Surrogate-model predictions

estimated HSE06 hybrid DFT run on rutile tin(IV) oxide (space group P4_2/mnm), N replacing O adjacent to Cl replacing O (N_O–Cl_O) finished: E_bind for Cl_O^1+ + N_O^1- -> (Cl_O-N_O)^0 (energy cost of separating the pair) = 0.79 eV
ML-estimated HSE06 hybrid DFT run on zinc-blende SiGe, Mg replacing Si adjacent to B replacing Ge (Mg_Si–B_Ge), an ordered alloy finished: E_bind for E_F = E_v + E_g/2 (energy cost of separating the pair) = -0.22 eV
estimated HSE06 hybrid DFT run on α-gallium mononitride, La replacing Ga adjacent to Hf replacing Ga (La_Ga–Hf_Ga) finished: E_bind for E_F = E_v + E_g/2 (energy cost of separating the pair) = 0.12 eV
estimated HSE06 hybrid DFT run on monoclinic zirconium oxide, N at an interstitial site adjacent to Cu replacing Zr (N_i–Cu_Zr) finished: E_bind for Cu_Zr^2- + N_i^2+ -> (Cu_Zr-N_i)^0 (energy cost of separating the pair) = 2.48 eV
estimated HSE06 hybrid DFT run on 2H-WS2 (space group P63/mmc), Ge on W's site next to interstitial vanadium (V, which isn't a vacancy) finished: E_bind for Ge_W^2- + vanadium_i^2+ -> (Ge_W-vanadium_i)^0 (energy cost of separating the pair) = 2.27 eV
ML-HSE06 hybrid DFT run on diamond cubic elemental silicon (space group Fd-3m), O at an interstitial site adjacent to substitutional O (O_i–O_Si) finished: E_bind for neutral pair from neutral constituents (energy cost of separating the pair) = 1.31 eV
ML-HSE06 hybrid DFT run on β-Ga2O3 (space group C2/m), Sr on Ga's site next to interstitial H finished: E_bind for Fermi level at the host's own trapped hole's level (energy cost of separating the pair) = 0.13 eV
ML-HSE06 hybrid DFT run on hafnium zirconate (space group Pc), Sc replacing Hf adjacent to La replacing Zr (Sc_Hf–La_Zr), an ordered alloy finished: E_bind for La_Zr^1- + Sc_Hf^1- -> (La_Zr-Sc_Hf)^2- (energy cost of separating the pair) = -0.1 eV
estimated HSE06 hybrid DFT run on low quartz (silicon(IV) oxide), K at an interstitial site adjacent to Sr replacing Si (K_i–Sr_Si) finished: E_bind for Sr_Si^1- + K_i^1+ -> (Sr_Si-K_i)^0 (energy cost of separating the pair) = 1.99 eV
ML-estimated HSE06 hybrid DFT run on carbon (space group Fd-3m), Mn at an interstitial site adjacent to substitutional Al (Mn_i–Al_C) finished: E_bind for neutral pair from neutral constituents (energy cost of separating the pair) = 5.17 eV
ML-HSE06 hybrid DFT run on α-Al2O3 (space group R-3c), La on Al's site next to S on O's site finished: E_bind for neutral pair from neutral constituents (energy cost of separating the pair) = 0.35 eV
ML-estimated HSE06 hybrid DFT run on rhombohedral LaAlO3 (space group R-3c), In on Al's site next to Ti on La's site finished: E_bind for In_Al^0 + Ti_La^1- -> (In_Al-Ti_La)^1- (energy cost of separating the pair) = 0.24 eV
ML-predicted HSE06 hybrid DFT run on sinoite (disilicon dinitride oxide), As replacing N adjacent to Al replacing Si (As_N–Al_Si) finished: E_bind for neutral pair from neutral constituents (energy cost of separating the pair) = 1.66 eV
estimated HSE06 hybrid DFT run on cubic indium monophosphide (space group F-43m), Fe at an interstitial site adjacent to Sn replacing In (Fe_i–Sn_In) finished: E_bind for neutral pair from neutral constituents (energy cost of separating the pair) = 0.04 eV
ML-predicted HSE06 hybrid DFT run on 2H-molybdenum(IV) sulfide (space group P6_3/mmc), Nb replacing Mo adjacent to F replacing S (Nb_Mo–F_S) finished: E_bind for E_F = E_v + E_g/2 (energy cost of separating the pair) = 0.63 eV
ML-HSE06 hybrid DFT run on monoclinic hafnium dioxide (space group P2_1/c), F at an interstitial site adjacent to P replacing O (F_i–P_O) finished: E_bind for P_O^3+ + F_i^1- -> (P_O-F_i)^2+ (energy cost of separating the pair) = 2.35 eV
ML-estimated HSE06 hybrid DFT run on zinc-blende ZnSe (space group F-43m), Hf replacing Zn adjacent to C replacing Se (Hf_Zn–C_Se) finished: E_bind for neutral pair from neutral constituents (energy cost of separating the pair) = 4.57 eV
ML-HSE06 hybrid DFT run on tetragonal strontium titanium oxide, Sr monovacancy adjacent to In replacing Ti (V_Sr–In_Ti) finished: E_bind for neutral pair from neutral constituents (energy cost of separating the pair) = 0.37 eV
ML-estimated HSE06 hybrid DFT run on 4H-SiC (space group P63mc), F on C's site next to S on C's site finished: E_bind for neutral pair from neutral constituents (energy cost of separating the pair) = 1.71 eV
estimated HSE06 hybrid DFT run on 2H-aluminium nitride, C replacing N adjacent to Ag replacing Al (C_N–Ag_Al) finished: E_bind for Ag_Al^2- + C_N^1- -> (Ag_Al-C_N)^3- (energy cost of separating the pair) = -1.29 eV
estimated HSE06 hybrid DFT run on hexagonal lanthanum(III) oxide (space group P-3m1), C replacing O adjacent to Be replacing La (C_O–Be_La) finished: E_bind for Be_La^1- + C_O^6+ -> (Be_La-C_O)^5+ (energy cost of separating the pair) = 2.96 eV
surrogate HSE06 hybrid DFT run on bixbyite indium sesquioxide (space group Ia-3), K at an interstitial site adjacent to Zr replacing In (K_i–Zr_In) finished: E_bind for Zr_In^1+ + K_i^1+ -> (Zr_In-K_i)^2+ (energy cost of separating the pair) = -0.3 eV
estimated HSE06 hybrid DFT run on zinc-blende gallium monoarsenide (space group F-43m), S replacing As adjacent to Ca replacing Ga (S_As–Ca_Ga) finished: E_bind for Ca_Ga^1- + S_As^1+ -> (Ca_Ga-S_As)^0 (energy cost of separating the pair) = 0.82 eV
ML-predicted HSE06 hybrid DFT run on C-type yttrium(III) oxide, Te replacing O adjacent to Mg replacing Y (Te_O–Mg_Y) finished: E_bind for Mg_Y^1- + Te_O^2+ -> (Mg_Y-Te_O)^1+ (energy cost of separating the pair) = 2.07 eV
ML-predicted HSE06 hybrid DFT run on HfSiO4 (space group I41/amd), Ge on Hf's site next to Si on Hf's site finished: E_bind for Ge_Hf^0 + Si_Hf^1+ -> (Ge_Hf-Si_Hf)^1+ (energy cost of separating the pair) = 0.38 eV
ML-estimated HSE06 hybrid DFT run on rock-salt magnesium monoxide, Zr replacing Mg adjacent to Lu replacing Mg (Zr_Mg–Lu_Mg) finished: E_bind for Lu_Mg^0 + Zr_Mg^0 + e⁻ -> (Lu_Mg-Zr_Mg)^1- (energy cost of separating the pair) = 0.95 eV
ML-predicted HSE06 hybrid DFT run on Cu2O (space group Pn-3m), N on O's site next to interstitial Cr finished: E_bind for neutral pair from neutral constituents (energy cost of separating the pair) = 1.92 eV
ML-HSE06 hybrid DFT run on α-tin(II) oxide (space group P4/nmm), Ga atom occupying an O lattice site complexed with a Re atom occupying a Sn lattice site finished: E_bind for neutral pair from neutral constituents (energy cost of separating the pair) = 1.52 eV
surrogate HSE06 hybrid DFT run on diamond-cubic germanium (space group Fd-3m), substitutional Te adjacent to substitutional N (Te_Ge–N_Ge) finished: E_bind for p-type limit, E_F = E_v (energy cost of separating the pair) = 1.08 eV
ML-HSE06 hybrid DFT run on beta-trisilicon tetranitride (space group P6_3/m), Y replacing Si adjacent to Ga replacing Si (Y_Si–Ga_Si) finished: E_bind for Ga_Si^0 + Y_Si^0 -> (Ga_Si-Y_Si)^0 (energy cost of separating the pair) = 0.5 eV
ML-estimated HSE06 hybrid DFT run on zinc-blende aluminium arsenide (space group F-43m), Cr at an interstitial site adjacent to Si replacing As (Cr_i–Si_As) finished: E_bind for neutral pair from neutral constituents (energy cost of separating the pair) = 2.1 eV
ML-HSE06 hybrid DFT run on zinc-blende CdTe (space group F-43m), Na on Cd's site next to interstitial vanadium (V, which isn't a vacancy) finished: E_bind for neutral pair from neutral constituents (energy cost of separating the pair) = 1.97 eV